Estimated by a model fitted to DFT

formula & theory & remark & work of separation [J m-2] \\
\hline
cubic LaMg2(110) with an orthorhombic VB(010) overlayer & surrogate r²SCAN+rVV10 & - & 2.9 \\
tetragonal MoO2(101) with a face-centered cubic Rh(111) overlayer & surrogate r²SCAN+rVV10 & - & 2.6 \\
hexagonal Ta2GaC(0001) with a tetragonal Ir3Si(110) overlayer & surrogate r²SCAN+rVV10 & - & 6.8 \\
tetragonal CuAu(110) with a body-centered cubic V(110) overlayer & surrogate r²SCAN+rVV10 & - & 3.8 \\
orthorhombic Ag2O3(010) with a monoclinic MoTe2(001) overlayer & surrogate r²SCAN+rVV10 & this method failed a lab check: work of separation & 1.4 \\
rhombohedral Ti5Al2C3(0001) with a hexagonal Tm(0001) overlayer & surrogate r²SCAN+rVV10 & - & 3.2 \\
cubic BaMoO3(100) with an inverse perovskite Ti3InN(100) overlayer & surrogate r²SCAN+rVV10 & - & 5 \\
hexagonal Dy(10-10) with a hexagonal LiPd(0001) overlayer & surrogate r²SCAN+rVV10 & - & 3.1 \\
orthorhombic AlGaN2(100) [wurtzite (11-20)] with an orthorhombic GdScO3(100) overlayer & surrogate r²SCAN+rVV10 & - & 2.3 \\
Fm-3m SrSe(100) on Pn-3m Ag2O(100) & surrogate r²SCAN+rVV10 & - & 1.3 \\
hexagonal Sc5Si3(10-10) with a TiSi2(111) (Fddd) overlayer & surrogate r²SCAN+rVV10 & - & 3.1 \\
P42/mnm V8N(100) on Pnma GaO2H(100) & surrogate r²SCAN+rVV10 & this method failed a lab check: work of separation & 3.4 \\
cubic CrN(100) with a cubic GaAs(110) overlayer & surrogate r²SCAN+rVV10 & - & 0.7 \\
hexagonal BN(0001) with a bcc Cs(111) overlayer & surrogate r²SCAN+rVV10 & this method failed a lab check: work of separation & 0.2 \\
3C-Ag(100) with an inverse perovskite Ti3AlN(110) overlayer & surrogate r²SCAN+rVV10 & - & 3.1 \\
Mg(0001) in contact with ScPO4(100) (zircon type) & surrogate r²SCAN+rVV10 & this method failed a lab check: a work of adhesion's change between two substrates & 0.6 \\
cubic Ca(111) with a MgCu2-type HfMo2(111) overlayer & surrogate r²SCAN+rVV10 & - & 2.5 \\
rhombohedral LiCoO2(0001) with a hexagonal Ti(0001) overlayer & surrogate r²SCAN+rVV10 & this method failed a lab check: work of separation & 2.1 \\
hexagonal Tm(0001) with a cubic LaSe(100) overlayer & surrogate r²SCAN+rVV10 & - & 1.6 \\
Fm-3m Rh(100) on R-3 La4Ti3O12(10-14) & surrogate r²SCAN+rVV10 & this method failed a lab check: work of separation & 1.4 \\
orthorhombic Cu2GeTe3(121) with a tetragonal Y2BiO2(101) overlayer & surrogate r²SCAN+rVV10 & - & 1.3 \\
rhombohedral KErS2(10-14) with an orthorhombic Mo2C(010) overlayer & surrogate r²SCAN+rVV10 & this method failed a lab check: work of separation & 1.5 \\
γ-Mg2GeO4(110) with a cubic GaSb(110) overlayer & surrogate r²SCAN+rVV10 & - & 1.6 \\
cubic LaPb3(100) with a cubic Mo3Ga(100) overlayer & surrogate r²SCAN+rVV10 & - & 2.8 \\
hexagonal Ba4Ta2O9(0001) with a hexagonal Ti(0001) overlayer & surrogate r²SCAN+rVV10 & this method failed a lab check: work of separation & 0.5 \\
Be(0001) in contact with YSi(010) (CrB type) & surrogate r²SCAN+rVV10 & this method has passed no lab check, and failed one on pairs that react & 2.2 \\
Pnma TiB(001) on F-43m InAs(100) & surrogate r²SCAN+rVV10 & this method failed a lab check: work of separation & 2.7 \\
orthorhombic Ti3B4(001) with a cubic MgPd(111) overlayer & surrogate r²SCAN+rVV10 & - & 3 \\
P-31c Ti3O(10-10) on P63mc AlN(10-10) & surrogate r²SCAN+rVV10 & this method failed a lab check: work of separation & 3 \\
hexagonal ZnO(10-10) with a cubic LuPd(110) overlayer & surrogate r²SCAN+rVV10 & this method failed a lab check: work of separation & 2.2 \\
Im-3m Ta(111) on C2/m Ni3Sn4(100) & surrogate r²SCAN+rVV10 & - & 4.5 \\
orthorhombic InS(010) with a rhombohedral KYS2(10-14) overlayer & surrogate r²SCAN+rVV10 & - & 0.9 \\